Predictions of a model fitted to DFT for materials that may not exist:

SrSiN<sub>2</sub> in Pna2<sub>1</sub>, No. 33 by ML-r²SCAN → high-frequency dielectric constant ε<sub>∞</sub> 4.59